Output of a DFT surrogate for known or invented materials (not simulated directly):

ML-r2SCAN meta-GGA run on amorphous La54Ca23B23 (remark: a learned potential made the glass; the modulus is about 15% above a fully relaxed glass's) finished: Young's modulus = 26.4 GPa
ML-r²SCAN+rVV10 run on amorphous SiO2-In2O3-Ta2O5 (molar ratio 64.9:22.3:12.8) (remark: a learned potential made the glass) finished: Young's modulus = 79 GPa
ML-r²SCAN+rVV10 run on amorphous HfO2-B2O3 (molar ratio 94.2:5.8) (remark: a learned potential made the glass) finished: Young's modulus = 144 GPa
ML-r²SCAN+rVV10 run on amorphous Nb0.91P0.09O1.22N0.85 (remark: a learned potential made the glass) finished: Young's modulus = 115 GPa
ML-r²SCAN+rVV10 run on amorphous Hf53Si28Zr19 oxide (remark: a learned potential made the glass) finished: Young's modulus = 118 GPa
ML-r²SCAN+rVV10 run on amorphous ZnO-In2O3-Al2O3 (molar ratio 71.8:20.5:7.7) (remark: a learned potential made the glass) finished: Young's modulus = 101 GPa
ML-r2SCAN meta-GGA run on amorphous Ni65Pd18Fe17 (remark: a learned potential made the glass; the modulus is about 15% above a fully relaxed glass's) finished: Young's modulus = 117 GPa
ML-r²SCAN+rVV10 run on amorphous Ga53Ti47 oxide (remark: a learned potential made the glass) finished: Young's modulus = 114 GPa
ML-r2SCAN meta-GGA run on amorphous Fe70B22Ta8 (remark: a learned potential made the glass; the modulus is about 15% above a fully relaxed glass's) finished: Young's modulus = 181 GPa
ML-r²SCAN+rVV10 run on amorphous TiO2-ZrO2 (molar ratio 73:27) (remark: a learned potential made the glass) finished: Young's modulus = 129 GPa
ML-r²SCAN+rVV10 run on amorphous Se59Ga32Te9 (remark: a learned potential made the glass) finished: Young's modulus = 27.5 GPa
ML-r2SCAN meta-GGA run on amorphous Cu76N24 (remark: a learned potential made the glass; the modulus is about 15% above a fully relaxed glass's) finished: Young's modulus = 66 GPa
ML-r²SCAN+rVV10 run on amorphous C46Al41N13 at 2.310 g/cm³ (remark: a learned potential made the glass) finished: Young's modulus = 188 GPa
ML-r²SCAN+rVV10 run on amorphous Fe66Ti34 oxide (remark: a learned potential made the glass) finished: Young's modulus = 108 GPa
ML-r²SCAN+rVV10 run on amorphous Sn51In23Ge15Fe11 oxide (remark: a learned potential made the glass) finished: Young's modulus = 113 GPa
ML-r²SCAN+rVV10 run on amorphous SiO2-ZrO2-SrO (molar ratio 42:32:26) (remark: a learned potential made the glass) finished: Young's modulus = 78 GPa
ML-r²SCAN+rVV10 run on amorphous Al2O3-ZrO2-SiO2 (molar ratio 29.9:50.6:19.5) (remark: a learned potential made the glass) finished: Young's modulus = 129 GPa
ML-r²SCAN+rVV10 run on amorphous Fe92Al8 oxynitride with 73% N (remark: a learned potential made the glass) finished: Young's modulus = 129 GPa
ML-r2SCAN meta-GGA run on amorphous B46Mo42Al12 (remark: a learned potential made the glass; the modulus is about 15% above a fully relaxed glass's) finished: Young's modulus = 254 GPa
ML-r²SCAN+rVV10 run on amorphous Te42S30P20Ge8 (remark: a learned potential made the glass) finished: Young's modulus = 18.0 GPa
ML-r²SCAN+rVV10 run on amorphous Se78As16Ge6 (remark: a learned potential made the glass) finished: Young's modulus = 12.9 GPa
ML-r²SCAN+rVV10 run on amorphous ZnO-In2O3-ZrO2 (molar ratio 77.8:11.1:11.1) (remark: a learned potential made the glass) finished: Young's modulus = 99 GPa
ML-r²SCAN+rVV10 run on amorphous P2O5-Ga2O3-SiO2 (molar ratio 52.6:19.8:27.6) (remark: a learned potential made the glass) finished: Young's modulus = 55 GPa
ML-r²SCAN+rVV10 run on amorphous ZnO-In2O3-Ta2O5 (molar ratio 68.4:21.7:9.9) (remark: a learned potential made the glass) finished: Young's modulus = 99 GPa